Crystal & Symmetry & Case & Method & Result \\
\hline
ZnRhY & Imma, orthorhombic & - & ML-DFT (r2SCAN) & DOS(E_F) 0.544 per eV per atom \\
Ba2ZnBi2(010) grown on ilmenite-type CaSnO3(0001) & - & - & ML-r2SCAN+rVV10 with HSE06 band edges & conduction band offset (Ba2ZnBi2 relative to CaSnO3) 0.16 eV \\
Ti3N2 & R-3m, rhombohedral & - & ML-r2SCAN+rVV10 & total magnetic moment per atom 0.000 μB per atom \\
Bi4Ge3O12(110) grown on rhombohedral Al2O3(0001) & - & - & ML-r2SCAN+rVV10 with HSE06 band edges & conduction band offset (Bi4Ge3O12 relative to Al2O3) -3.31 eV \\
KO & P21/c & - & ML-DFT (r2SCAN) & zero-point energy correction 43.3 meV/atom \\
Ca2AgF5 & Cmcm, orthorhombic & - & ML-DFT (r2SCAN) & electron density-of-states effective mass 0.71 m_e \\
SrCl3 & P-1, triclinic & at 300 K & ML-r2SCAN+U+rVV10 & κ_lat (c axis) 0.95 W/(m K) \\
WLaBN & Pmc2_1, orthorhombic & - & ML-DFT (r2SCAN) & interband contribution to ε_2 at 0.5 eV 23.6 \\